Estimates for ideal, clean interfaces

Compound & Method & Remark & W$_{sep}$ [J/m^2] \\
\hline
Fddd SrN$_6$(011) with a Fddd TiGe$_2$(111) overlayer & surrogate r²SCAN+rVV10 & this method failed a lab check: work of separation & 0.4 \\
P6$_2$22 TaGe$_2$(10-11) with an Im-3m Fe(110) overlayer & surrogate r²SCAN+rVV10 & - & 3.5 \\
P63/mmc AuSn(10-11) on P63/mmc ZrNi3(0001) & surrogate r²SCAN+rVV10 & - & 2.7 \\
Pm-3n Mo$_3$Ga(100) with a Fm-3m NbN(100) overlayer & surrogate r²SCAN+rVV10 & - & 3.1 \\
R-3c LaAlO$_3$(11-20) with a P6$_3$/mmc Ti$_2$GaC(0001) overlayer & surrogate r²SCAN+rVV10 & this method failed a lab check: work of separation & 2.5 \\
Fm-3m Th(100) with a P6$_3$/mmc TaS$_2$(0001) overlayer & surrogate r²SCAN+rVV10 & - & 2.5 \\
I41md NbP(001) on P4132 Mo3Al2C(100) & surrogate r²SCAN+rVV10 & - & 4.4 \\
Nb(110) on B-ended ScB2(11−21) (aluminium diboride structure) & surrogate r²SCAN+rVV10 & this method has passed no lab check, and failed one on pairs that react & 4.9 \\
Im-3m Fe(100) on I4/mcm Mo2B(211) & surrogate r²SCAN+rVV10 & - & 4.5 \\
Pmc2$_1$ InGaN$_2$(010) [wurtzite (10-10)] with a Pnma Sr$_2$Sn(001) overlayer & surrogate r²SCAN+rVV10 & - & 1.8 \\
Fm-3m YP(100) with a Fd-3m LaPt$_2$(100) overlayer & surrogate r²SCAN+rVV10 & - & 1.8 \\
C2/c LaNbO$_4$(22-1) with a Fm-3m Li$_2$S(111) overlayer & surrogate r²SCAN+rVV10 & - & 0.8 \\